ML-r2SCAN+rVV10 gives an Al(110)/Fe2O3(10-11) junction a shortest film–substrate distance of 1.74 Å.
ML-r2SCAN+rVV10 gives Li3Nd2(BO3)3 [P21/c] a universal elastic anisotropy index of 0.54.
ML-r2SCAN shifted to the HSE06 gap predicts that rhombohedral RbPoF6 [R-3m] has a direct optical absorption onset E_onset at 10 μm⁻¹ of 4.01 eV.
ML-r2SCAN+rVV10 with HSE06 band edges predicts that the Ge_Sb defect in monoclinic NaSb2 [C2/m] (remark: further charges may be stable) has a trap depth E_c − E_t (0/-) of 0.54 eV.